Note: every value here is a machine-learned estimate of the named method's result; none was calculated or measured. Some random noise has been added.

In this work, the binding energy of the complex (neutral defects, energy cost of separating the pair) for a Ti–Zr defect pair (Ti_Ga–Zr_i) in CuAu-I ordered In0.5Ga0.5As (ordered alloy) at the ML-predicted HSE06 level is 0.6 eV.
According to ML-predicted HSE06, the binding energy (positive if they attract) (between neutral defects) for the (Mo<sub>Ga</sub>–Pd<sub>Ga</sub>) defect complex in zinc-blende GaSb equals about 0.5 eV.
At the ML-predicted HSE06 level, the pairing energy (positive means attraction) for neutral pair from neutral constituents for a pair made of a W interstitial and substitutional Sn on the Hf site in monoclinic HfO2 is about 1.27 eV.
The ML-predicted HSE06 binding energy (positive if they attract) (between neutral defects) for Re$_\text{La}$–Cr$_\text{La}$ in hexagonal lanthanum sesquioxide is 0.06 eV.
The ML-predicted HSE06 number for the pair binding strength (energy by which the neutral pair lies below its separate neutral constituents) of one Fe atom in place of a host Mo atom adjacent to an added W atom on top of the layer in MoSe2 monolayer is 3.4 eV.
In this work, the binding energy (positive if they attract) (between neutral defects) for a complex of iron at an interstitial site and a scandium-on-indium substitution (Fe_i–Sc_In) in zinc-blende InP (F-43m, No. 216) at the ML-predicted HSE06 level is 0.5 eV.
For the E_b (positive = bound) for neutral pair from neutral constituents of the Sc_{i}–Zr_{i} center in wurtzite GaN (P63mc, #186), ML-predicted HSE06 yields about 0.7 eV.
For the Au-vacancy pair (Au_i–V_O) in rhombohedral lanthanum aluminate, the binding energy (positive if they attract) (between neutral defects) expected from ML-predicted HSE06 is 7.5 eV.
For reference, the ML-predicted HSE06 association energy (energy cost of separating the pair) for neutral pair from neutral constituents for a pair made of a vanadium-for-gallium substitution and an interstitial cobalt atom in GaAs is 1.2 eV.
The ML-predicted HSE06 result for the binding energy of the complex (neutral defects, energy cost of separating the pair) of the bromine-barium pair (Br_F–Ba_Ca) in calcium fluoride (Fm-3m) is 0.6 eV.
Our ML-predicted HSE06 estimate of the pairing energy (energy released on pairing) for neutral pair from neutral constituents for Br on S's site next to Ta on Mo's site in 2H-MoS2 (P63/mmc) is about 1.7 eV.
ML-predicted HSE06 pair binding energy for neutral defects (positive means attraction) for S on the O site adjacent to interstitial Zn (S_{O}–Znᵢ) in InGaZnO₄ (P2/m, monoclinic, ordered alloy): -0.3 eV.
The predicted E<sub>b</sub> (neutral pair from neutral constituents, positive if bound) for In on Zr's site next to Pd on Zr's site in HfZrO4 (Pc, an ordered alloy), using ML-predicted HSE06, is about 0.8 eV.
Turning to a C–Se defect pair ($\mathrm{C_{In}}$–$\mathrm{Se_{O}}$) in cubic indium(III) oxide, the ML-predicted HSE06 pairing energy (neutral defects, > 0 is attractive) amounts to 1.1 eV.
Evaluating the binding energy (energy cost of separating the pair) for neutral defects for the Va_Be–Au_i pair in wurtzite beryllia (P63mc) with ML-predicted HSE06 gives 8.1 eV.
Applied to interstitial Ni next to interstitial Ti in anatase TiO2 (I41/amd), ML-predicted HSE06 gives the E_b (isolated defects minus complex) for neutral pair from neutral constituents as -0.5 eV.
For reference, the ML-predicted HSE06 association energy (energy cost of separating the pair) for neutral pair from neutral constituents for P on B's site next to interstitial Cr in BN (F-43m) is 1.8 eV.
In this work, the binding energy of the complex (neutral defects, energy cost of separating the pair) for sodium substituting for hafnium neighboring an iron interstitial in ferroelectric orthorhombic HfO2 at the ML-predicted HSE06 level is 5.9 eV.
